# Surrogate-model predictions for real and hypothetical materials (not simulated directly)

Task: estimate the ML-r²SCAN with HSE06 band edges result for Sb on N's site in K(NH3)2Br [C2/c] (remark: further charges may be stable).
Answer: transition level above valence band (+1/0) 1.84 eV

Q: What does ML-HSE06 give for oxygen-site carbon (C_O) in MgSn₂O₅ [Cmcm, orthorhombic] (remark: further charges may be stable)?
A: The transition level above valence band (+1/0) is 2.74 eV.

Task: estimate the ML-DD-RSH-CAM result for the oxygen vacancy (V_O) in MnFeO₃ [C2/c, monoclinic] (remark: further charges may be stable).
Answer: transition level above valence band (+1/0) 1.58 eV

Q: What does ML-HSE06 give for interstitial H in In3GaAs4 [P-43m] (remark: further charges may be stable)?
A: The transition level above valence band (+1/0) is 0.57 eV.

Task: estimate the ML-DD-RSH-CAM result for Sb vacancy in Ti2RhPdSb2 [Pm] (remark: further charges may be stable).
Answer: transition level above valence band (+1/0) 0.41 eV

Task: estimate the ML-HSE06 result for Sm on Sr's site in BaSr2F6 [I4/mmm] (remark: further charges may be stable; 4f levels left out).
Answer: transition level above valence band (+1/0) 8.08 eV

Q: What does ML-r2SCAN give for Te on O's site in Yb3V2PO12 [P21/m] (remark: further charges may be stable)?
A: The transition level above valence band (+1/0) is 2.32 eV.

Task: estimate the ML-r²SCAN with HSE06 band edges result for oxygen-site arsenic (As_O) in Ba₂SrWO₆ [C2/m, monoclinic] (remark: further charges may be stable).
Answer: transition level above valence band (+1/0) 2.80 eV

Task: estimate the ML-HSE06 result for cadmium-site indium (In_Cd) in ordered Mg₀.₅Cd₀.₅SiP₂ [I4̄, tetragonal] (remark: further charges may be stable).
Answer: transition level above valence band (+1/0) 2.13 eV

Task: estimate the ML-r²SCAN+rVV10 with HSE06 band edges result for Zr on Pr's site in PrOF [P4/nmm] (remark: further charges may be stable; 4f levels left out).
Answer: transition level above valence band (+1/0) 4.87 eV

Task: estimate the ML-r²SCAN with HSE06 band edges result for carbon-site boron (B_C) in Y₄C₇ [P2₁/c, monoclinic] (remark: further charges may be stable).
Answer: transition level above valence band (+1/0) 0.14 eV

Q: What does ML-r²SCAN with HSE06 band edges give for niobium-site germanium (Ge_Nb) in Ca₄Nb₂O₉ [P6₃/m, hexagonal] (remark: further charges may be stable)?
A: The transition level above valence band (+1/0) is 1.12 eV.

Q: What does ML-r²SCAN with HSE06 band edges give for the tellurium vacancy (V_Te) in ordered MgTe₀.₅Se₀.₅ [I4̄2d, tetragonal] (remark: further charges may be stable)?
A: The transition level above valence band (+1/0) is 1.74 eV.

Task: estimate the ML-HSE06 result for a native oxygen interstitial (Oᵢ) in Tl₂Mo₃O₁₂ [Pbcn, orthorhombic] (remark: further charges may be stable).
Answer: transition level above valence band (+1/0) 1.54 eV

Q: What does ML-r²SCAN with HSE06 band edges give for beryllium-site indium (In_Be) in CdBeSe₂ [Pna2₁, orthorhombic] (remark: further charges may be stable)?
A: The transition level above valence band (+1/0) is 2.61 eV.

Task: estimate the ML-HSE06 result for silicon-site antimony (Sb_Si) in Ag₂BeSiSe₄ [I4̄, tetragonal] (remark: further charges may be stable).
Answer: transition level above valence band (+1/0) 1.25 eV